Values estimated by a neural network for materials that may not exist (not calculations):

TeO$_2$-La$_2$O$_3$-Al$_2$O$_3$ glass (molar ratio 84.4:13.3:2.3) by an ML model of a learned potential -> density 4.93 g/cm³
amorphous Si46Al33Y21 oxynitride with 24% N by an ML model of a learned potential -> density 3.34 g/cm³
Se$_{44}$Te$_{32}$Ge$_{24}$ glass by an ML model of a learned potential -> density 4.55 g/cm³
amorphous Sb14Si27Te59 by an ML model of a learned potential -> density 4.68 g/cm³
amorphous Ta41Si36Y13Ti10 oxynitride with 37% N by an ML model of a learned potential -> density 5.56 g/cm³
Ga$_{79}$Se$_{21}$ glass by an ML model of a learned potential -> density 4.72 g/cm³
Si$_{0.55}$Mg$_{0.4}$Ti$_{0.05}$O$_{1.07}$N$_{0.36}$ glass by an ML model of a learned potential -> density 2.75 g/cm³
Al$_2$O$_3$-La$_2$O$_3$-SiO$_2$ glass (molar ratio 61.1:24.1:14.8) by an ML model of a learned potential -> density 3.96 g/cm³
Al$_2$O$_3$-Y$_2$O$_3$-SiO$_2$-TiO$_2$ glass (molar ratio 36.9:27:26.2:9.8) by an ML model of a learned potential -> density 3.69 g/cm³
Ta$_2$O$_5$-Y$_2$O$_3$-Al$_2$O$_3$ glass (molar ratio 40:36:24) by an ML model of a learned potential -> density 5.99 g/cm³
Ge$_{65}$Sb$_{19}$Ga$_{16}$ glass by an ML model of a learned potential -> density 5.10 g/cm³
Ga$_2$O$_3$-TiO$_2$ glass (molar ratio 86.9:13.1) by an ML model of a learned potential -> density 4.29 g/cm³
amorphous Ge20Ga8S60Se12 by an ML model of a learned potential -> density 2.79 g/cm³
non-crystalline Ga$_{83}$Ge$_9$Si$_8$ by an ML model of a learned potential -> density 4.67 g/cm³
Si$_{0.63}$Mg$_{0.37}$O$_{1.19}$N$_{0.3}$ glass by an ML model of a learned potential -> density 2.65 g/cm³
amorphous Ge11As14Te75 by an ML model of a learned potential -> density 5.44 g/cm³
Ta$_2$O$_5$-SiO$_2$ glass (molar ratio 51.5:48.5) by an ML model of a learned potential -> density 5.21 g/cm³
SiO$_2$-Y$_2$O$_3$ glass (molar ratio 67.5:32.5) by an ML model of a learned potential -> density 3.81 g/cm³
SiO$_2$-Ta$_2$O$_5$ glass (molar ratio 68.4:31.6) by an ML model of a learned potential -> density 4.42 g/cm³
amorphous Si93Y7 oxide by an ML model of a learned potential -> density 2.35 g/cm³
Al$_2$O$_3$-GeO$_2$ glass (molar ratio 42.9:57.1) by an ML model of a learned potential -> density 3.31 g/cm³
Si$_{0.43}$Sr$_{0.29}$La$_{0.28}$O$_{0.89}$N$_{0.46}$ glass by an ML model of a learned potential -> density 4.46 g/cm³
Si$_{0.44}$La$_{0.41}$Ta$_{0.08}$Y$_{0.07}$O$_{1.42}$N$_{0.25}$ glass by an ML model of a learned potential -> density 5.02 g/cm³
Si$_{0.7}$Mg$_{0.3}$O$_{1.22}$N$_{0.32}$ glass by an ML model of a learned potential -> density 2.61 g/cm³